ML-r2SCAN+rVV10 gives C6H3ONCl4 [P-1] (remark: without LO-TO splitting) a highest zone-center phonon of 3013 cm⁻¹. an ML model of a dielectric-dependent hybrid + SOC gives the BaSn0.5Ge0.5O3/K0.5Na0.5NbO3 interface, coherently strained to (001)-oriented AgNb0.75Sb0.25O3 (remark: this method failed a lab check) a hole barrier from the first layer into the second of -0.1 eV. ML-r2SCAN+rVV10 with HSE06 band edges predicts that SiC(110) [F-43m] grown on kesterite Cu2ZnSnS4(001) has a valence offset (film less substrate) of -0.6 eV. ML-r2SCAN gives a-Ta0.41Ge0.36Si0.23Ox (remark: a learned potential made the glass) a static dielectric constant of 9.